Estimated by a model fitted to DFT

Sb2Te3(0001) on top of WS2(0001); ML-r2SCAN+rVV10; interfacial work of separation: 0.27 J m-2
Fm-3m Au(110) on Pnma Pd3B(001); ML-r2SCAN+rVV10; interfacial work of separation: 2.46 J m-2
Rb2Se(111) on top of CdAs2(110); ML-r2SCAN+rVV10; interfacial work of separation: 0.84 J m-2
P4/nmm ZrS(001) on Fm-3m Rh(111); ML-r2SCAN+rVV10; interfacial work of separation: 2.55 J m-2
Mo2C(101) on top of Na(110); ML-r2SCAN+rVV10; interfacial work of separation: 1.45 J m-2
B13C2(01-12) on top of ZnGeN2(010); ML-r2SCAN+rVV10 (remark: this method failed a lab check: work of separation); interfacial work of separation: 4.21 J m-2
V8N(100) on top of Pt(110); ML-r2SCAN+rVV10; interfacial work of separation: 5.87 J m-2
RuO2(100) on top of TiGa3(001); ML-r2SCAN+rVV10; interfacial work of separation: 3.76 J m-2
Pt2Si(101) on top of BaZnOS(011); ML-r2SCAN+rVV10 (remark: this method failed a lab check: work of separation); interfacial work of separation: 1.18 J m-2
ZrSiSe(001) on top of bcc W(100); ML-r2SCAN+rVV10; interfacial work of separation: 2.16 J m-2
Cu3Sn(001) on top of NiSi2(111); ML-r2SCAN+rVV10; interfacial work of separation: 1.61 J m-2
Pd3Sn(100) on top of BeO2H2(011); ML-r2SCAN+rVV10 (remark: this method failed a lab check: work of separation); interfacial work of separation: 0.63 J m-2
Pnma LaAsTe(001) on P21/c As2S3(010); ML-r2SCAN+rVV10; interfacial work of separation: 0.46 J m-2
film of W(110) on KBr(001) (rock salt structure); ML-r2SCAN+rVV10 (remark: this method failed a lab check: a work of adhesion's change between two substrates); interfacial work of separation: 0.52 J m-2
RuSb2(101) on top of Y2Ge2O7(001); ML-r2SCAN+rVV10; interfacial work of separation: 0.88 J m-2
ZrMo2(111) on top of bcc W(110); ML-r2SCAN+rVV10; interfacial work of separation: 6.02 J m-2
Au(111) on KBr(110) (rock salt structure); ML-r2SCAN+rVV10 (remark: this method failed a lab check: a work of adhesion's change between two substrates); interfacial work of separation: 0.48 J m-2
Rh(100) on top of Ni3Se2(10-11); ML-r2SCAN+rVV10; interfacial work of separation: 2.85 J m-2
monoclinic BiVO4(010) on top of cubic C(110); ML-r2SCAN+rVV10; interfacial work of separation: 2 J m-2
SrNbO3(010) on top of Nb(111); ML-r2SCAN+rVV10; interfacial work of separation: 3.23 J m-2
GaO2H(100) on top of BP(100); ML-r2SCAN+rVV10; interfacial work of separation: 1.54 J m-2
ZnTe(111)B on top of hexagonal CdSe(0001)A; ML-r2SCAN+rVV10; interfacial work of separation: 1.26 J m-2
Pm-3m ScPd3(100) on Fm-3m Ni(111); ML-r2SCAN+rVV10; interfacial work of separation: 3.94 J m-2
I4/mcm Ta5Si3(101) on Fm-3m Rb2Se(111); ML-r2SCAN+rVV10 (remark: this method failed a lab check: work of separation); interfacial work of separation: 0.83 J m-2
FePt(100) on top of SrS(100); ML-r2SCAN+rVV10 (remark: this method failed a lab check: work of separation); interfacial work of separation: 1.01 J m-2
P-3m1 HfS2(0001) on P4/nmm BaHfN2(001); ML-r2SCAN+rVV10; interfacial work of separation: 0.74 J m-2
LaH2(111) on top of CuAu3(100); ML-r2SCAN+rVV10; interfacial work of separation: 2.37 J m-2
Nb2AlC(0001) on top of ZrIr3(111); ML-r2SCAN+rVV10; interfacial work of separation: 5.45 J m-2
Y4C5(010) on top of Ag(100); ML-r2SCAN+rVV10; interfacial work of separation: 1.89 J m-2
Fm-3m Cu(100) on Pnnm OsP2(010); ML-r2SCAN+rVV10 (remark: this method failed a lab check: work of separation); interfacial work of separation: 2.86 J m-2
I4/mcm Ta5Ge3(110) on R-3m HgIn(01-12); ML-r2SCAN+rVV10; interfacial work of separation: 2.29 J m-2
Mn2Au(001) on top of InI(111); ML-r2SCAN+rVV10 (remark: this method failed a lab check: work of separation); interfacial work of separation: 1.35 J m-2